Calculated results with some random noise added

Q: What does approximate HSE06 give for Ti_Hf–In_Hf in monoclinic HfO₂ (remark: the host may rearrange around In_Hf–Ti_Hf(+1))?
A: The transition level ε(1+/0) measured from the VBM is 0.26 eV.